Provenance: each value below was estimated by a machine-learned model emulating the named method, and none was calculated or measured. Some random noise has been added.

Estimated r2SCAN predicts the relaxed work of separation for Ba(110) on β-NaFeO2-type MgSiN2(100) with 3.1 atoms/nm² of C between them (remark: not checked against measurements) to be 1.13 J/m2.
Next is W(110) on TaN-ended ε-Fe2N-type Ta2N(10-11) with a sheet density of 1.1e15 Cl atoms per cm² trapped beneath the film (remark: this method has passed no lab check, and failed one on pairs that react), where estimated r2SCAN+rVV10 puts the work of adhesion (energy per area to part the interface into relaxed surfaces, leaving the impurity where the energy is lower) at about 1.3 J/m².
We consider the nearest-neighbour pair of Pt on the Ce sublattice and Cl on the O sublattice in fluorite CeO2, for which the estimated HSE06 pairing energy (isolated neutral defects minus neutral pair, positive if bound) is 2.37 eV.
In this work, the film-substrate work of separation (including relaxation, with the impurity remaining on the surface where it is more stable) for an interface holding H impurities at 1.1e15 cm⁻² between In(101) and ZrC(110) (rock salt structure) (remark: not checked against measurements) at the estimated r2SCAN level is about 0.5 J/m2.
The predicted neutral-pair binding energy for a single C atom replacing Si in the first coordination shell of N at a site normally held by Si in Si (Fd-3m), using estimated HSE06, is 0.80 eV.
Using estimated r2SCAN, we find that the segregation energy (final minus initial energy as the dopant leaves the semiconductor interior for the best interface site) for substitutional Ga where V3Si meets Si(110) (remark: an idealized interface) is -0.9 eV.
The entry for delafossite-type PtCoO2(01-12) covered first with 5.8 C atoms per square nanometre and then with Nb(110) (remark: not checked against measurements) records the estimated r2SCAN separation energy per unit area (after relaxation, impurity kept on the side that minimizes the energy) as 2.76 J/m².
For reference, the estimated HSE06 pair stabilization energy (energy saved by combining two neutral defects into a neutral complex) for the 1NN complex of the vanadium-on-Si substitution with Bi occupying one Si site in silicon is 1.59 eV.
System: Sr(111) on W2B(101) (CuAl2 structure) with B at 12.3 atoms per nm² where the two meet (remark: this method has passed no lab check, and failed one on pairs that react); functional: estimated r2SCAN+rVV10; relaxed adhesion energy (work per area to split the interface, minimized over which surface keeps the impurity): 2.89 J/m².
Next is substitutional Al on the Si site at the Pd (fcc)/Si(001) interface (remark: an idealized interface), where estimated r2SCAN puts the interfacial segregation energy (energy at the preferred interface site, taking the semiconductor interior as zero) at -1.71 eV.
Note that the estimated HSE06 neutral-interstitial binding energy for an interstitial Ti atom attached to the vacancy-dopant cluster SbV in silicon is 2.8 eV.
Property: defect-pair binding energy (all species neutral, positive for attraction); system: the 1NN complex of the V_Si defect with the Cr-on-Si substitution in SiO2; estimated HSE06 value: about 3.1 eV.
What does estimated HSE06 give for the binding energy (cost of moving the two defects far apart, all species neutral) of a single Pt atom replacing Zr in the first coordination shell of the Ti_i defect in ZrO2? about 6.4 eV.
Entry for a complex of one F atom in an interstitial position and one Bi atom in place of a host Si atom at nearest-neighbour separation in orthorhombic Si2N2O: estimated HSE06 binding energy (energy released when two neutral defects form a neutral pair) = about 4.2 eV.
With the estimated r2SCAN+rVV10 functional, the interfacial work of separation for B-ended aluminium diboride-type HfB2(0001) coated with W(110), with O at 12.9 atoms per nm² at the boundary (remark: this method has passed no lab check, and failed one on pairs that react) works out to 0.8 J/m2.
